| Formula | Method | Remark | Result |
|---|---|---|---|
| In0.75Al0.25P0.5Sb0.5/In0.8125Al0.1875As0.6875Sb0.3125 interface, (001) orientation, at the in-plane lattice constant of GaSb | ML-HSE06 + SOC | this method failed a lab check | valence band offset ΔEv (positive if lower in In0.8125Al0.1875As0.6875Sb0.3125) -0.09 eV |
| InAlAs (68.75% In)/Cd0.3125Mg0.6875S0.875Te0.125 interface, (001) orientation, at the in-plane lattice constant of CdS | ML-HSE06 + SOC | this method failed a lab check | valence band offset ΔEv (positive if lower in Cd0.3125Mg0.6875S0.875Te0.125) 1.29 eV |
| InAlAs (50% In)/MgSe interface, (001) orientation, at the in-plane lattice constant of InP | ML-HSE06 + SOC | this method failed a lab check | valence band offset ΔEv (positive if lower in MgSe) 1.65 eV |
| In0.25Ga0.75As0.6875Sb0.3125/In0.25Al0.75As0.1875Sb0.8125 interface, (001) orientation, at the in-plane lattice constant of InP | ML-HSE06 + SOC | this method failed a lab check | valence band offset ΔEv (positive if lower in In0.25Al0.75As0.1875Sb0.8125) -0.15 eV |